About these data: all values are estimated by a machine-learned model of the named method and are neither calculated nor measured. Some random noise has been added.

Q: What is the ML-predicted r2SCAN relaxed separation energy per unit area for the Ir(111)-on-In2O3(0001) (corundum structure) interface carrying Mg at 0.62 monolayer coverage (remark: not checked against measurements)? A: 2.1 J/m².
Note on Sn(100) deposited over 7.0 atoms/nm² of Al on δ-MoN-type MoN(0001) (remark: not checked against measurements): work of separation (relaxed, with the impurity staying on whichever surface gives the lower energy) with ML-predicted r2SCAN is 1.4 J/m².
The ML-predicted r2SCAN interfacial work of separation for CrB-type TaB(101) covered first with 2.5 O atoms per square nanometre and then with Au(001) (remark: not checked against measurements) is about 1.72 J/m2.
If you need the work of adhesion (energy per area to part the interface into relaxed surfaces, leaving the impurity where the energy is lower) for Fe(110) on Ni2Si(210) (Co2Si structure) with 6.4 atoms/nm² of Cr where the two meet (remark: this method has passed no lab check, and failed one on pairs that react), ML-predicted r2SCAN+rVV10 gives 4.0 J/m2.
Using ML-predicted r2SCAN, we find that the work of adhesion (energy per area to part the interface into relaxed surfaces, leaving the impurity where the energy is lower) for a layer of W(110) on a substrate of WSi2(101) (molybdenum disilicide structure) with an amount of Zr equivalent to 1 ML sandwiched between them (remark: not checked against measurements) is 3.3 J/m2.
